Properties predicted by machine learning for materials that may not exist (not first-principles results)

[ML-r²SCAN] strontium arsenide SrAs₂ [Fd-3m]: phonon-limited resistivity at 300 K = 97 μΩ cm
[ML-r2SCAN with HSE06's shift] Ga₁₈Si₁₁Te₇₁ glass (at.%) (remark: a learned potential made the glass; this method failed a lab check): estimated Tauc gap = 0.8 eV
[ML-r2SCAN+rVV10 with HSE06 band edges] Sc₅Si₃(10-10)/ZnPtF₆(01-12) interface (remark: this method failed a lab check): electron barrier = 1.1 eV
[ML-r²SCAN] copper nickel germanide CuNi₇Ge₈ [P-1], one copper and one nickel atom with their lattice sites swapped, charge: 0: energy to exchange two nearby atoms = 0.1 eV